* Be2WO5 (C2/m): ML-r2SCAN and HSE06 ε∞ 3.30
* Na3OF (Pnma): ML-r2SCAN and r2SCAN+rVV10 ε∞ 2.43
* Ba4Ni2B3Si9O15N9 (R3): ML-HSE06 hybrid DFT ε∞ 3.09
* Ni3Fe4As6O24 (P1): ML-r2SCAN+U and HSE06 ε∞ 3.76
* C11H17NO5 (P2_1): ML-r2SCAN meta-GGA ε∞ 2.46
* RbCaF3 (rubidium calcium trifluoride) (R-3): ML-r2SCAN meta-GGA electronic part of the relative permittivity at the r²SCAN level 1.99
* NaCdZn2(BS3)2F (P-31c): ML-HSE06 hybrid DFT ε∞ 4.28
* Ba2Zn7Sn3P4N6 (Pm): ML-r2SCAN meta-GGA ε∞ 9.2